| Formula | Space group | Case | Theory | Remark | Result |
|---|---|---|---|---|---|
| BaSrPtO₄ | #25 | - | ML-DFT-r2SCAN | - | predicted band gap 0.12 eV |
| AlGeP | #156 | V_{Al} | ML-r2SCAN with HSE06 band edges | further charges may be stable | (1+/0) level relative to the valence band maximum 0.40 eV |